Output of a DFT surrogate.

Task: estimate the ML-r²SCAN+rVV10 result for P$\bar{4}$3m Cu$_{3}$TaS$_{4}$(110) on an I4/mmm Pa(110) substrate (remark: this method failed a lab check).
Answer: work of separation 2.11 J/m²

Q: What does ML-r²SCAN+rVV10 give for Immm Sr$_{2}$PdO$_{3}$(001) on a F$\bar{4}$3m InAs(110) substrate (remark: this method failed a lab check)?
A: The work of separation is 0.47 J/m².

Task: estimate the ML-r²SCAN+rVV10 result for P2$_{1}$3 PdGa(110) on a Fm$\bar{3}$m LiF(100) substrate (remark: this method failed a lab check).
Answer: work of separation 0.34 J/m²

Task: estimate the ML-r²SCAN+rVV10 result for C2/m NbTe2(20-1) on P42/mnm IrO2(100) (remark: this method failed a lab check).
Answer: work of separation 0.80 J/m²

Q: What does ML-r²SCAN+rVV10 give for Pmc2$_{1}$ AlGaN$_{2}$(110) [wurtzite (10-10)] on a Pnma SrIn$_{2}$O$_{4}$(001) substrate, lattice match 3 (remark: this method failed a lab check)?
A: The work of separation is 2.06 J/m².

Task: estimate the ML-r²SCAN+rVV10 result for Pm-3m NdCd(111) on Pnma MgB4(001), fit 3 (remark: this method failed a lab check).
Answer: work of separation 2.55 J/m²

Task: estimate the ML-r²SCAN+rVV10 result for I$\bar{4}$ Ni$_{3}$P(110) on an I4/mmm Ba$_{3}$In$_{2}$O$_{6}$(001) substrate (remark: this method failed a lab check).
Answer: work of separation 1.22 J/m²

Q: What does ML-r²SCAN+rVV10 give for F$\bar{4}$3m CdS(111)A on a Pm$\bar{3}$m SrTiO$_{3}$(110) substrate (remark: this method failed a lab check)?
A: The work of separation is 0.76 J/m².

Task: estimate the ML-r²SCAN+rVV10 result for Fm-3m PaN(100) on P63/mmc AlTi4N3(0001) (remark: this method failed a lab check).
Answer: work of separation 3.34 J/m²

Q: What does ML-r²SCAN+rVV10 give for P4$_{2}$/mnm CrO$_{2}$(100) on a R$\bar{3}$m CuAlO$_{2}$(01$\bar{1}$2) substrate (remark: this method failed a lab check)?
A: The work of separation is 1.62 J/m².

Q: What does ML-r²SCAN+rVV10 give for P63/mmc Ti(0001) on R-3c Ti2O3(0001) (remark: this method failed a lab check)?
A: The work of separation is 3.35 J/m².

Task: estimate the ML-r²SCAN+rVV10 result for P$\bar{3}$m1 SiTe$_{2}$(0001) on a F$\bar{4}$3m SiC(100) substrate, lattice match 2 (remark: this method failed a lab check).
Answer: work of separation 2.30 J/m²